We used a machine-learned model to estimate what the named method would give for every value below; these are not calculations or measurements. Some random noise has been added.

Evaluating the neutral-pair binding energy for interstitial Ta adjacent to Na at an interstitial site in SiGe, ordered as zinc blende (the real alloy is random) with estimated HSE06 gives about 0.90 eV.
The estimated HSE06 prediction for the binding energy (drop in energy from two distant neutral defects to one neutral pair) of the Ru_i defect adjacent to As substituting for Si in SiGe, ordered as zinc blende (the real alloy is random) is about 0.36 eV.
Evaluating the pair binding strength (energy by which the neutral pair lies below its separate neutral constituents) for substitutional B on the Si site directly beside the H_i defect in SiGe with estimated HSE06 gives 2.0 eV.
If you need the neutral binding energy (referenced to the two isolated neutral defects, positive if pairing is favoured) for the first-neighbour pair formed by interstitial Pd and a single Zr atom replacing Si in SiGe, ordered as zinc blende (the real alloy is random), estimated HSE06 gives 1.0 eV.
Estimated HSE06 puts the neutral binding energy (referenced to the two isolated neutral defects, positive if pairing is favoured) for the first-neighbour pair formed by substitutional H on the Ge site and an extra Zn atom between lattice sites in Ge at about 3.59 eV.
For reference, the estimated HSE06 binding energy (energy released when two neutral defects form a neutral pair) for Nb at an interstitial site and substitutional Ba on the Ge site in adjacent positions in the SiGe, ordered as zinc blende (the real alloy is random) lattice is 2.77 eV.
Result for one Mg atom in place of a host Si atom immediately neighbouring the C interstitial in Si (Fd-3m), estimated HSE06 level, pair dissociation energy (energy needed to split the neutral pair into isolated neutral defects): about 2.62 eV.
In estimated HSE06, the binding energy of the added interstitial associated with the complex formed when a single B interstitial joins the vacancy-centred SV cluster in germanium (remark: all defects neutral) is 4.4 eV.
Q: What is the estimated HSE06 incremental binding energy (separate cluster and interstitial minus the combined complex, all neutral) for Ge (Fd-3m) containing the Ni interstitial attached to a vacancy decorated with four Mg on adjacent substitutional sites? A: 2.0 eV.
